formula & symmetry & case & functional & remark & result \\
\hline
Ca2Pr2Al4Zn4CdPd3 & #8 & - & ML-DFT-r2SCAN & - & universal anisotropic index 0.5 \\
Ca4Mg5Zr & #123 & - & ML-DFT-r2SCAN & probably metallic, and in good metals electrons carry most of the heat & minimum lattice thermal conductivity 0.64 W/mK \\
Cs2SnThS4 & #10 & at 300 K & ML-r²SCAN+rVV10 & - & volumetric heat capacity at constant volume 1.3 MJ/(m³ K) \\
C16H12CoN8 & #2 & - & ML-r²SCAN+rVV10 and r²SCAN & - & polaron mass for electrons 5 m0 \\